# Learned estimates of DFT results for known or invented materials (not first-principles results)

With ML-r2SCAN, we obtain for glassy Si0.66La0.17Al0.17O1.47N0.24 (remark: a learned potential made the glass) an estimated bandgap with tail states of 3.63 eV.